ML-r2SCAN on a learned potential's paths predicts that Si migration by the interstitial mechanism in YCu4Si4 (space group P42/nmc) (path: the easiest) has a migration energy of 0.52 eV.

ML-r2SCAN+rVV10 predicts that Cs6Ti3Ga8Sb2As12 (space group Cm) has a m_h* of 0.77 mₑ.

ML-r²SCAN predicts that Sr2ZnGe3 (space group Fmmm) has a plasma frequency of 3.42 eV.

ML-r²SCAN predicts that AgCuVO4 (space group Imma) has an elastic shear modulus of 29.7 GPa.

ML-r²SCAN gives YAgMo2O8 (space group P-1) an electron band mass of 2.37 mₑ.

ML-r²SCAN gives Be6Al8GeO20 (space group P4/mnc) a r2SCAN electronic dielectric constant of 3.02.

ML-r2SCAN on a learned potential's paths gives Ta migration by the interstitial mechanism in Sr2Ta3Sn2 (space group R3m) (path: the easiest) a migration energy of 0.90 eV.

ML-r2SCAN with HSE06 band edges predicts that the NiAs–ZnO(10-10) interface (remark: this method failed a lab check) has an n-SBH of 0.17 eV.

ML-r²SCAN gives BaAl2O4 (space group C2) an optical dielectric constant of 2.86.

ML-r²SCAN gives Ca4Ga3Pb6O20 (space group P-43m) a bulk modulus B_0 of 137 GPa.

ML-HSE06 + spin-orbit coupling gives In0.9375Ga0.0625P0.4375Sb0.5625/In0.625Al0.375As0.8125P0.1875 on InP(001) (remark: this method failed a lab check) a barrier height for holes going from In0.9375Ga0.0625P0.4375Sb0.5625 to In0.625Al0.375As0.8125P0.1875 of 0.86 eV.

ML-RPBE gives the (0001) surface of Pt2Se3 (space group R-3m) an adsorption energy of atomic hydrogen at the GGA-RPBE level of 0.89 eV.

ML-r2SCAN+rVV10 with HSE06 band edges gives C2/m CoGe(001) on top of P63mc ZnO(11-20) (remark: this method failed a lab check) an n-SBH of 0.15 eV.

ML-DD-RSH-CAM gives As-site O (O_As) in Ba3B2As4 (space group C2/c) (remark: further charges may be stable) a transition level ε(1+/0) measured from the VBM of 1.65 eV.

ML-r²SCAN gives amorphous Si80Y14Mg6 oxynitride with 14% N (remark: a learned potential made the glass) a low-frequency dielectric constant of 6.62.

ML-r²SCAN predicts that amorphous Ta67P30Nb3 oxide (remark: a learned potential made the glass) has a low-frequency dielectric constant of 13.7.

ML-r2SCAN+D3 predicts that amorphous Sb18Si7Se75 (remark: a learned potential made the glass) has a form. energy of -0.12 eV atom⁻¹.

ML-r²SCAN gives Zr3MnFe3Ir3 (space group Immm) a plasma frequency of 2.76 eV.

ML-r²SCAN predicts that a crystalline ScWN2 gate electrode on a-HfO2, interfacial oxygen 4.5 nm⁻² (remark: a learned potential made the glass; this method failed a lab check) has an effective work function (EWF) of 4.53 eV.

ML-RPBE predicts that a (11-20)-oriented SrPd3Si2 surface (space group P6/mmm) has an adsorption energy of atomic hydrogen at the GGA-RPBE level of -0.32 eV.

ML-HSE06 on a learned potential's paths predicts that S migration by the vacancy mechanism in TlLa5S8 (space group Fm-3c) (charge: -2, path: the easiest) has a migration energy of 1.00 eV.

ML-r2SCAN with HSE06's shift predicts that amorphous aluminum hafnium oxynitride (Al0.75Hf0.25O1.506N0.079) (remark: a learned potential made the glass; this method failed a lab check) has a predicted Tauc gap of 5.33 eV.

ML-r²SCAN gives a (100)-oriented TaSi surface (space group Pmma) a workfunction of 4.47 eV.

ML-HSE06 + spin-orbit coupling predicts that In0.5Al0.25Ga0.25Sb/In0.75Al0.25As on GaSb(001) (remark: this method failed a lab check) has a barrier height for holes going from In0.5Al0.25Ga0.25Sb to In0.75Al0.25As of 0.69 eV.